ML estimates

Crystal & Space group & Functional & Predicted absorption onset energy minus bandgap [eV] \\
\hline
Tl4PbTeBr8 & Cc, no. 9 & ML-r2SCAN+rVV10 shifted to the HSE06 gap & 0.117 \\
Li2OsBr4Cl2 & C2/m, no. 12 & ML-r2SCAN+rVV10 shifted to the HSE06 gap & 0.229 \\
Ag3Bi3GeS8 & R-3m & ML-r2SCAN shifted to the HSE06 gap & 0.756 \\
La3Y9Mn4O28 & C2 & ML-r2SCAN+U shifted to the HSE06 gap & 0.048 \\
Ba2InVO6 & Fm-3m, no. 225 & ML-r2SCAN shifted to the HSE06 gap & 0.113 \\
NaSr3BiO6 & R-3c, no. 167 & ML-r2SCAN shifted to the HSE06 gap & 0.340 \\
Ac2PbI2 & R-3m & ML-r2SCAN shifted to the HSE06 gap + spin-orbit coupling & 0.185 \\
K3GeO3(NH2) & P-1, no. 2 & ML-r2SCAN shifted to the HSE06 gap & 0.333 \\